Estimates from a network trained on simulations for materials that may not exist.

vanadium nitride (Fm-3m, no. 225) by ML-r2SCAN, quasi-harmonic to first order → mean linear thermal expansion coefficient at 300 K from r2SCAN 7.2 ppm/K
interface of InP with In<sub>0.125</sub>Ga<sub>0.875</sub>As<sub>0.625</sub>P<sub>0.375</sub>, pseudomorphic on InP(001) by ML-HSE06 + SOC (remark: this method failed a lab check) → ΔE<sub>c</sub> (In<sub>0.125</sub>Ga<sub>0.875</sub>As<sub>0.625</sub>P<sub>0.375</sub> relative to InP) 0.00 eV